Within ML-r2SCAN, Mn<sub>5</sub>B<sub>4</sub>Al<sub>9</sub> (C2/m) is found to have a cell volume per atom of 11.9 Å^3/atom.
Within ML-r2SCAN, CrNi2Rh (I-4m2) is found to have a bulk resistivity × electron mean free path of 8.2 ×10⁻¹⁶ Ω m².
Within ML-r2SCAN+rVV10, MnFr<sub>2</sub>Se<sub>2</sub> (Ibam) is found to have a VB1–VB2 splitting in the spin channel of the VBM of 0.013 eV.
AuPt<sub>2</sub>RaO<sub>6</sub> (Ia-3) was studied in ML-r2SCAN, where its lowest plasmon energy equals 3.8 eV.
Zn<sub>33</sub>Sr<sub>15</sub>Ba<sub>8</sub> (Immm) was studied in ML-r2SCAN, where its Im ε<sub>inter</sub> at ħω = 1.25 eV equals 26.1.
GaNiYSe<sub>2</sub> (I-4m2) was studied in ML-r2SCAN, where its perceptual lightness L* equals 66.7.
GaInTe<sub>3</sub> (Cmc2<sub>1</sub>) was studied in ML-r2SCAN+rVV10 and r2SCAN, where its e⁻ polaron eff. mass equals 0.264 m_e.
AuPd<sub>7</sub>Ti<sub>24</sub>N<sub>8</sub> (P2<sub>1</sub>) was studied in ML-r2SCAN, where its spectral reflectance R(λ) at 550 nm equals 51.5 %.
MnRb<sub>3</sub>Br<sub>5</sub> (I4/mcm) was studied in ML-r2SCAN+U+rVV10, where its predicted minimum direct energy gap equals 4.15 eV.
Ca<sub>3</sub>Si<sub>4</sub> (Cmc2<sub>1</sub>) was studied in ML-r2SCAN, where its stiffness matrix element C<sub>44</sub> equals 37.3 GPa.
Pnma YScO3(110) on I4/mmm Bi2O2Se(101) was studied in ML-r2SCAN+rVV10 with HSE06 band edges, where its conduction band lineup (YScO<sub>3</sub> measured from Bi<sub>2</sub>O<sub>2</sub>Se) equals 3.68 eV.
Within ML-r2SCAN+rVV10, SnSrBa<sub>9</sub>As<sub>4</sub>N<sub>4</sub> (P2<sub>1</sub>/c) is found to have a ΔE<sub>f</sub> with SOC of -1.02 eV atom⁻¹.
Pd<sub>4</sub>Ag<sub>5</sub>Zn<sub>9</sub>Ta<sub>3</sub>Y<sub>3</sub> (Cmcm) was studied in ML-r2SCAN, where its Pugh's ratio B/G equals 2.65.
Within ML-r2SCAN+rVV10, ScCsTeSe (P2<sub>1</sub>/m) is found to have a D<sub>calc</sub> of 4.84 g/cc.
Within ML-r2SCAN, Zr<sub>10</sub>Sb<sub>6</sub>P (P-31m) is found to have a lowest plasmon energy of 17.7 eV.
Within ML-r2SCAN+rVV10, K3La3CeS8 (R-3m) is found to have a modulus of hydrostatic compression of 32 GPa.